Neural-network predictions (not first-principles results)

Co on c-BN(110) by ML-r2SCAN meta-GGA → interface energy 4.53 J/m²
tetragonal AuRu<sub>2</sub>Zr<sub>3</sub> (space group P4/mmm) by ML-r2SCAN+rVV10 → bulk modulus 175 GPa
a-As<sub>0.42</sub>Al<sub>0.26</sub>Te<sub>0.26</sub>Se<sub>0.06</sub> by ML-r2SCAN+rVV10 (remark: a learned potential made the glass) → Young's modulus 34.4 GPa
orthorhombic GaCuSeS (space group I2<sub>1</sub>2<sub>1</sub>2<sub>1</sub>), Si at the Ga position, in the growth that favours it most by ML-r2SCAN with HSE06 band edges (remark: further charges may be stable) → formation energy with Fermi level in mid gap 0.62 eV